Surrogate-model predictions

film of orthorhombic VB(001) on cubic CsH(100) by estimated r²SCAN+rVV10 (remark: this method failed a lab check: work of separation) → work of separation 0.77 J/m²
film of fcc Au(110) on hexagonal CdS(0001)A by estimated r²SCAN+rVV10 (remark: this method failed a lab check: work of separation) → work of separation 1.31 J/m²
film of hexagonal MgB2(10-10) on orthorhombic Pb3O4(110) by estimated r²SCAN+rVV10 (remark: this method failed a lab check: work of separation) → work of separation 2.58 J/m²
I4/mcm Ni2B(110) on F-43m ZnTe(110) by estimated r²SCAN+rVV10 (remark: this method failed a lab check: work of separation) → work of separation 2.04 J/m²
Pm-3m Ti3AlC(100) on F-43m GaSb(110) by estimated r²SCAN+rVV10 (remark: this method failed a lab check: work of separation) → work of separation 1.82 J/m²
film of hexagonal V2AlC(0001) on cubic Ir(111) by estimated r²SCAN+rVV10 → work of separation 6.62 J/m²
film of orthorhombic CaTi2O4(001) on cubic YH2(110) by estimated r²SCAN+rVV10 → work of separation 1.6 J/m²
film of cubic La(100) on ZrSi2-type HfGe2(010) by estimated r²SCAN+rVV10 → work of separation 3.07 J/m²
film of hexagonal CdS(11-20) on β-PbF2(110) by estimated r²SCAN+rVV10 → work of separation 0.37 J/m²
Ce(001) deposited on MoO2(010) (tugarinovite structure) by estimated r²SCAN+rVV10 (remark: this method has passed no lab check, and failed one on pairs that react) → work of separation 3.23 J/m²
film of tetragonal Ta2Ni(211) on orthorhombic NiGe(101) by estimated r²SCAN+rVV10 → work of separation 4.47 J/m²
film of fcc Pb(111) on orthorhombic IrGe(011) by estimated r²SCAN+rVV10 → work of separation 1.63 J/m²